Wherever a method is named below, the value is a machine-learned estimate of what it would give, not a calculation or measurement. Some random noise has been added.

When Te on As's site next to Ti on In's site in CuAu-I ordered InGaAs2 (P-4m2, an ordered alloy) is treated with estimated HSE06, the binding energy of the complex (neutral pair from neutral constituents, > 0 is attractive) is about 0.6 eV.
For the complex formed by a Br atom occupying an O lattice site and a Sn atom occupying a Ga lattice site in beta-Ga2O3 (C2/m), we find the estimated HSE06 E_bind (positive = bound) for neutral pair from neutral constituents to be -0.23 eV.
Checked the estimated r²SCAN work of separation for Ru (0001) deposited over an amount of sulfur equivalent to 2/3 ML on CrB-type TaB (111) (remark: not checked against measurements) and got about 1.6 J/m2.
Q: What is the estimated HSE06 pair binding energy (> 0 is attractive) for neutral defects for the complex formed by interstitial molybdenum and interstitial niobium (Mo_i–Nb_i) in Si (elemental silicon)? A: 0.99 eV.
What does estimated HSE06 give for the E_bind (energy cost of separating the pair) for neutral pair from neutral constituents of Se on O's site next to interstitial Ru in theta-Al2O3 (C2/m)? 0.7 eV.
Estimated relaxed separation work for the Ni (111)/TaN (001) (rock salt type) interface with a sheet density of 9.4e14 oxygen atoms per cm² (remark: not checked against measurements) (estimated r²SCAN): 1.5 J/m2.
Here the pair binding energy for neutral pair from neutral constituents (> 0 is attractive) for a defect pair of a Mg substitutional on Si and an O substitutional on Ge in zincblende Si0.5Ge0.5 (ordered alloy phase) is given by estimated HSE06 as about 2.8 eV.
For a system consisting of a film of Ag (111) on fluorite-type NiSi$_2$ (111) with 4.0e14 atoms/cm² of fluorine at the interface (remark: not checked against measurements), the estimated r²SCAN relaxed film-substrate work of separation is 0.3 J/m2.
System: CoAl (110) deposited over 8.3e14 atoms/cm² of boron on ZrO$_2$ (-111) (baddeleyite type) (remark: this method failed a lab check: a work of adhesion's change between two substrates); functional: estimated r²SCAN+rVV10; relaxed work of separation (cost per unit area of detaching the film, with the impurity on the more favourable face): 1.5 J/m2.
For the interstitial detachment energy (cost of moving the added interstitial far from the cluster, all species neutral) of interstitial silver bound to the vacancy-centred As3V cluster in diamond-cubic Ge (Fd-3m), estimated HSE06 yields 2.9 eV.
The estimated r²SCAN functional places the impurity-modified work of separation for Au (111) on C40-type TaSi$_2$ (11-21) with nitrogen at an areal density of 13.9 nm^-2 trapped beneath the film (remark: not checked against measurements) at 0.32 J/m2.
According to estimated r²SCAN, the segregation energy (minimum dopant energy over interface sites minus its energy within the semiconductor) for one scandium atom in an interstitial position at the junction of Nb (bcc) and SiGe (110) (remark: an idealized interface) equals -3.6 eV.
